Surrogate-model predictions

Q: What does ML-predicted r²SCAN+rVV10 give for ZrMo<sub>2</sub>(110) (Fd-3m) grown on YIr<sub>2</sub>(110) (Fd-3m)?
A: The work of separation is 6.07 J/m².

Q: What does ML-predicted r²SCAN+rVV10 give for ScS(100) (Fm-3m) grown on Na<sub>2</sub>O(110) (Fm-3m) (remark: this method failed a lab check: work of separation)?
A: The work of separation is 1.46 J/m².

Q: What does ML-predicted r²SCAN+rVV10 give for NiSb(10-10) (P6<sub>3</sub>/mmc) grown on GeF<sub>2</sub>(100) (P2<sub>1</sub>2<sub>1</sub>2<sub>1</sub>) (remark: this method failed a lab check: work of separation)?
A: The work of separation is 0.51 J/m².

Q: What does ML-predicted r²SCAN+rVV10 give for P63/mmc Tc(0001) on F-43m ZnS(100) (remark: this method failed a lab check: work of separation)?
A: The work of separation is 2.25 J/m².

Task: estimate the ML-predicted r²SCAN+rVV10 result for Li<sub>2</sub>S(111) (Fm-3m) grown on C(110) (Fd-3m).
Answer: work of separation 0.6 J/m²

Q: What does ML-predicted r²SCAN+rVV10 give for CoGa(110) (Pm-3m) grown on Th<sub>2</sub>N<sub>2</sub>Te(101) (I4/mmm) (remark: this method failed a lab check: work of separation)?
A: The work of separation is 1.2 J/m².

Task: estimate the ML-predicted r²SCAN+rVV10 result for Fe<sub>3</sub>Al<sub>2</sub>Si<sub>4</sub>(001) (Cmcm) grown on CaAgAs(0001) (P-62m) (remark: this method failed a lab check: work of separation).
Answer: work of separation 1.27 J/m²

Task: estimate the ML-predicted r²SCAN+rVV10 result for Nb<sub>3</sub>Ge(100) (Pm-3n) grown on HfRu(100) (Pm-3m).
Answer: work of separation 5.09 J/m²

Task: estimate the ML-predicted r²SCAN+rVV10 result for GeO<sub>2</sub>(10-10) (P3<sub>1</sub>21) grown on Li<sub>2</sub>CN<sub>2</sub>(101) (I4/mmm).
Answer: work of separation 1.69 J/m²

Q: What does ML-predicted r²SCAN+rVV10 give for TaTe<sub>2</sub>(20-1) (C2/m) grown on NdHg(111) (Pm-3m)?
A: The work of separation is 1.46 J/m².

Q: What does ML-predicted r²SCAN+rVV10 give for NiSb<sub>2</sub>(010) (Pnnm) grown on TaO<sub>2</sub>(100) (P4<sub>2</sub>/mnm)?
A: The work of separation is 0.92 J/m².

Task: estimate the ML-predicted r²SCAN+rVV10 result for Co<sub>2</sub>Si(001) (Pnma) grown on HfSi<sub>2</sub>(010) (Cmcm).
Answer: work of separation 4.74 J/m²

Task: estimate the ML-predicted r²SCAN+rVV10 result for LaRh<sub>2</sub>(100) (Fd-3m) grown on NaInS<sub>2</sub>(10-14) (R-3m) (remark: this method failed a lab check: work of separation).
Answer: work of separation 1.56 J/m²

Q: What does ML-predicted r²SCAN+rVV10 give for SrHg(110) (Pm-3m) grown on TlF(001) (Pbcm) (remark: this method failed a lab check: work of separation)?
A: The work of separation is 1.21 J/m².

Task: estimate the ML-predicted r²SCAN+rVV10 result for Hf(0001) on a LiTaO<sub>3</sub>(10−10) substrate (remark: this method failed a lab check: a work of adhesion's change between two substrates).
Answer: work of separation 2.66 J/m²

Q: What does ML-predicted r²SCAN+rVV10 give for Ca(111) on MgB-ended MgB2(10−14) (aluminium diboride structure) (remark: this method has passed no lab check, and failed one on pairs that react)?
A: The work of separation is 1.98 J/m².